1. Pm-3m LaSn3(100) on F-43m GaN(110): ML-r2SCAN+rVV10 with HSE06 band edges (remark: this method failed a lab check) n-SBH 0.91 eV
2. Fm-3m Th(100) on P3221 SiO2(10-10): ML-r2SCAN+rVV10 with HSE06 band edges (remark: this method failed a lab check) n-SBH 2.48 eV
3. Ti<sub>9</sub>Se<sub>2</sub> (010) (Pbam) on SrF<sub>2</sub> (111) (Fm-3m): ML-r2SCAN+rVV10 with HSE06 band edges (remark: this method failed a lab check) n-SBH 2.06 eV
4. Pd<sub>3</sub>Te<sub>2</sub> (010) (Cmcm) on Ba<sub>3</sub>MgNb<sub>2</sub>O<sub>9</sub> (01-11) (P-3m1): ML-r2SCAN+rVV10 with HSE06 band edges (remark: this method failed a lab check) n-SBH 1.35 eV
5. P63/mmc Ti2GaN(0001) on Fm-3m CaF2(110): ML-r2SCAN+rVV10 with HSE06 band edges (remark: this method failed a lab check) n-SBH 2.14 eV
6. P63/mmc Cr2AlC(0001) on Fd-3m C(111): ML-r2SCAN+rVV10 with HSE06 band edges (remark: this method failed a lab check) n-SBH 4.36 eV
7. W<sub>5</sub>Si<sub>3</sub> (110) (I4/mcm) on ScPO<sub>4</sub> (100) (I4<sub>1</sub>/amd): ML-r2SCAN+rVV10 with HSE06 band edges (remark: this method failed a lab check) n-SBH 2.00 eV
8. TiSi<sub>2</sub> (010) (Cmcm) on SrZrN<sub>2</sub> (10-14) (R-3m): ML-r2SCAN+rVV10 with HSE06 band edges (remark: this method failed a lab check) n-SBH -0.19 eV